Estimates, from a fitted model

For each compound: ML-estimated C11 [GPa]; ML-estimated melting point [K]; ML-estimated Debye characteristic temperature [K]; ML-estimated thermal conductivity [W m⁻¹ K⁻¹]; ML-estimated bulk modulus [GPa]
Nb$_{2}$Zn$_{3}$La$_{6}$O$_{17}$: 230 2000 400 1.9 142
V$_{5}$As$_{3}$: 241 1900 410 4.6 140
Hg2TeSe2S2: 45.7 720 150 0.50 25.5
CoIF: 73 940 180 2.5 24.1
WNi: 412 2000 400 41 271
Ba6Mn3BeS10: 76 1600 250 1.1 49.7
ZnIF: 49.3 800 170 1.6 22.6
Fe$_{0.12}$La$_{0.88}$: 41.1 960 140 3.2 29.1
Al$_{0.2}$Ni$_{0.8}$: 233 1500 450 42 178
KSe$_{5}$Mo$_{2}$: 63 1100 180 1.9 30.2
YP$_{2}$Pt$_{5}$: 251 1600 230 11 197
Mo$_{0.792}$Cr$_{0.008}$Mn$_{6.32}$W$_{0.88}$: 213 1700 400 8 159
PbMg$_{0.1}$Pd$_{0.9}$F$_{4}$: 76 970 220 1.3 63
Sr$_{1.3}$Ba$_{0.7}$RuO$_{4}$ (I4/mmm, No. 139): 231 1800 410 4.8 143
Tl$_{3}$SbSe$_{3}$: 30.5 620 110 0.32 19.2
AgYO$_{2}$: 175 2000 300 6.7 116
Nb0.61Mo0.39: 342 2500 340 90 207
N3Bi7: 103 700 150 7.1 50.1
MoNbV$_{0.7}$Ba$_{0.3}$: 228 1900 290 15 126
Au0.5602Cu0.0358Pd0.4Sn1.004: 123 810 190 32 95
Ba3Cr3Fe3Ir: 74 1100 180 2.0 37.5
GeO: 95 1000 380 6.4 39.6
HoP2Ru2C: 315 1900 370 11 193
Sb$_{7}$Se$_{3}$: 87 850 200 1.1 45.5